Co₂CsSe₄ (Fd-3m) was studied in ML-DFT-HSE06, where its predicted band gap equals 0.00 eV.
Within ML-r2SCAN with hybrid band edges, an amorphous Mg₀.₈Y₀.₂O₁.₁/4H-SiC stack (remark: a learned potential made the glass; this method failed a lab check) is found to have an electron barrier of -0.12 eV.
Within ML-DFT-r2SCAN, Hf₈Ta₇VIr₁₆ (001) (Pnma) is found to have a work function of 4.41 eV.
C₁₇H₁₈O₂ (I4/m) was studied in ML-r2SCAN+rVV10, where its formation energy equals -0.11 eV per atom.
Lu₃YS₆ (R3) was studied in ML-DFT-r2SCAN, where its formation energy equals -2.34 eV per atom.
Within ML-r2SCAN+rVV10 with HSE06 band edges, monolayer Sb2Te3 on TiC(100) (remark: this method failed a lab check) is found to have an electron barrier of 0.01 eV.
Within ML-r2SCAN+rVV10 with HSE06 band edges, monolayer BiOBr on V(110) (remark: this method failed a lab check) is found to have an electron barrier of -0.59 eV.
Al₆Ga₂H₃N₉ (10-14) (R3m) was studied in ML-r2SCAN+rVV10, where its ionization potential equals 4.97 eV.